Surrogate-model predictions

| Compound | Theory | Remark | Work per unit area to separate the interface into two free surfaces [J/m^2] |
|---|---|---|---|
| I4/m Nb5Te4(110) on C2/c SnNb2O6(100) | ML-estimated r2SCAN+rVV10 | this method failed a lab check: work of separation | 0.46 |
| Cs2PbCl6(111) on KPrS2(0001) | ML-estimated r2SCAN+rVV10 | - | 0.56 |